Rough figures, taken from calculations and perturbed at random

According to approximate HSE06, a pair made of a S-on-O substitution and an Y-on-Hf substitution in monoclinic hafnium(IV) oxide (remark: a level of S_O–Y_Hf may be missing) has a (+/-) level relative to the valence band maximum of 2.39 eV.

At the approximate HSE06 level, a pair made of a F-on-N substitution and the H interstitial in gallium mononitride (GaN) shows an association energy (neutral pair from neutral constituents, positive if bound) of 2.59 eV.

According to approximate HSE06, Sc on Si's site next to a vacancy of Si in 4H-SiC [P63mc] (remark: Sc_Si–v_Si(-3) can rearrange into a lower defect; Sc_Si–v_Si can rearrange into a lower defect; v_Si can rearrange into a lower defect) has an association energy ((Sc_{Si}-V_{Si})^3- from Sc_{Si}^- + V_{Si}^2-, positive if bound) of -0.74 eV.